Learned estimates of DFT results for materials that may not exist (not calculations).

* lanthanum yttrium oxide/potassium tantalate heterojunction, pseudomorphic on BaSnO<sub>3</sub>(001): an ML model of a dielectric-dependent hybrid+SOC (remark: this method failed a lab check) valence band offset E<sub>v</sub>(LaYO<sub>3</sub>) − E<sub>v</sub>(KTaO<sub>3</sub>) -0.23 eV
* YCoCH in P4<sub>2</sub>/mmc, V<sub>H</sub> migration, path: the easiest: ML-r²SCAN on a learned potential's paths E<sub>mig</sub> 1.14 eV
* Pm-3m strontium titanate (100)/P6<sub>3</sub>/mmc boron nitride (0001): ML-r²SCAN+rVV10 with HSE06 band edges valence band offset E<sub>v</sub>(SrTiO<sub>3</sub>) − E<sub>v</sub>(BN) -0.07 eV
* Cu<sub>6</sub>Ge<sub>5</sub>O<sub>14</sub>(CO<sub>4</sub>) in P1: ML-r2SCAN (remark: without LO-TO splitting) highest-frequency Γ mode without LO–TO splitting 1420 cm⁻¹
* Hg<sub>0.3125</sub>Zn<sub>0.6875</sub>Te/In<sub>0.8125</sub>Al<sub>0.0625</sub>Ga<sub>0.125</sub>As heterojunction, pseudomorphic on InAs(001): ML-HSE06+SOC (remark: this method failed a lab check) conduction band offset E<sub>c</sub>(In<sub>0.8125</sub>Al<sub>0.0625</sub>Ga<sub>0.125</sub>As) − E<sub>c</sub>(Hg<sub>0.3125</sub>Zn<sub>0.6875</sub>Te) -0.91 eV
* ruthenium (0001) deposited on strontium molybdate (001) (scheelite structure): ML-r²SCAN+rVV10 with HSE06 band edges electron barrier height 1.05 eV
* Sc6SiSe4 in C2/m: ML-r²SCAN, quasi-harmonic to first order direction-averaged linear expansion coefficient α<sub>L</sub>(300 K) computed with the r2SCAN functional 11.8 ppm/°C
* titanium hafnium carbide Ti<sub>2</sub>Hf<sub>2</sub>C<sub>3</sub> in R3: ML-r2SCAN ρ(300 K) 24.1 uOhm cm